To the reader: each result here is what a machine-learned model estimates the named functional would give, not a calculation or measurement. Some random noise has been added.

The defect-pair binding energy for vanadium on the Al sublattice and Se on the O sublattice side by side in Al2O3 (C2/m) (remark: all defects neutral), according to ML-HSE06, is 0.26 eV.
Q: What is the ML-HSE06 neutral-interstitial binding energy for Si (Fd-3m) containing interstitial vanadium attached to a cluster of three As substituted next to a vacancy? A: about 2.2 eV.
In this work, the binding energy (energy released when two neutral defects form a neutral pair) for an extra Ag atom between lattice sites directly beside Ba at a site normally held by Zr in zircon, ZrSiO4 at the ML-HSE06 level is 5.87 eV.
Here the neutral complex binding energy for the 1NN complex of the Fe-on-Si substitution with substitutional Co on the Si site in Si is given by ML-HSE06 as 0.8 eV.
Using ML-HSE06, we find that the binding energy (drop in energy from two distant neutral defects to one neutral pair) for a complex of a single Sn atom replacing Si and one Co atom in place of a host Ge atom at nearest-neighbour separation in SiGe, ordered as zinc blende (the real alloy is random) is -0.08 eV.
Turning to S on the P sublattice and one Hf atom in an interstitial position on neighbouring sites in zinc-blende GaP, the ML-HSE06 complex binding energy (sum of the two neutral formation energies minus that of the neutral pair) amounts to 0.2 eV.
The dopant segregation energy (best interface site relative to the semiconductor interior, negative if the interface is preferred) for an extra Mn atom between lattice sites located at the SiGe(001)/ErGa2 boundary (remark: an idealized interface), according to ML-r2SCAN, is -2.46 eV.
The table lists the ML-r2SCAN+rVV10 relaxed work of separation (impurity left on the energetically preferred surface) for a film of Sn(100) on anti-anatase-type Mo2N(101) with 10.5 S atoms per square nanometre at the interface (remark: this method has passed no lab check, and failed one on pairs that react) as 0.9 J/m2.
